Estimates from a network trained on simulations.

[ML-r²SCAN] TbLi4Si (space group Cmmm, no. 65): vibrational free energy at 298 K = 10 meV atom⁻¹